Surrogate-model predictions

ML-HSE06 gives a pair made of niobium incorporated on the silicon sublattice and a sodium interstitial defect in low quartz (O2Si) an association energy for neutral defects (positive = bound) of 2.95 eV.